Every entry in this file is a machine-learned estimate of what the listed functional would return, not a calculated or measured result. Some random noise has been added.

Using ML-estimated HSE06, we find that the binding energy for an added Zr atom on top of the layer and Ni substituting for Te in adjacent positions in the monolayer MoTe2 lattice (remark: all defects neutral) is about 1.6 eV.
Question: For In2O3 (Ia-3) containing the Te_O substitutional defect and a vacancy left by a missing In atom as nearest neighbours, what is the association energy (energy released on pairing, with all species neutral) in ML-estimated HSE06? Answer: about 6.7 eV.
For a single Ag interstitial and a vacant P site on neighbouring sites in InP (F-43m) (remark: all defects neutral), the pairwise binding energy at the ML-estimated HSE06 level of theory is 1.8 eV.
We report the ML-estimated HSE06 binding energy for a single Mg atom replacing Te paired with an empty Mo lattice site at nearest-neighbour distance in monolayer MoTe2 (remark: all defects neutral) as 2.31 eV.
Evaluating the neutral complex binding energy for a defect pair in bixbyite Sc2O3 with the F-on-O substitution next to a single Pt interstitial with ML-estimated HSE06 gives 1.1 eV.
The short answer is that the ML-estimated HSE06 neutral-pair binding energy for Sr at a site normally held by Zn next to substitutional Se on the Te site in ZnTe (F-43m) is 0.7 eV.
This section concerns the 1NN complex of Te substituting for O with the O vacancy in HfZrO4 (Pc) (remark: all defects neutral), whose pairwise binding energy in ML-estimated HSE06 is 1.71 eV.
The ML-estimated HSE06 functional places the pairing energy (isolated neutral defects minus neutral pair, positive if bound) for a pair of adjacent defects in BN (P63/mmc) comprising substitutional Sn on the B site and interstitial Zr at 3.1 eV.
When Sb at a site normally held by O and Ti at a site normally held by Hf in adjacent positions in the HfSiO4 (I41/amd) lattice (remark: all defects neutral) is treated with ML-estimated HSE06, the pairwise binding energy is 1.13 eV.
The defect-pair binding energy (all species neutral, positive for attraction) for SnO2 containing Cl occupying one O site and one Cl atom in an interstitial position as nearest neighbours, according to ML-estimated HSE06, is 1.9 eV.
The complex binding energy (sum of the two neutral formation energies minus that of the neutral pair) that ML-estimated HSE06 assigns to a single Na atom replacing Hf with substitutional Bi on the Hf site as its nearest neighbour in HfO2 (P21/c) is 4.15 eV.
Evaluating the defect-pair binding energy for Al at an interstitial site and interstitial Zn in adjacent positions in the Si3N4 lattice (remark: all defects neutral) with ML-estimated HSE06 gives 2.05 eV.
[ML-estimated HSE06] The binding energy (cost of moving the two defects far apart, all species neutral) for the first-neighbour pair formed by the O vacancy and the Ag-on-Ga substitution in InGaZnO4 (P2/m) is about 4.0 eV.
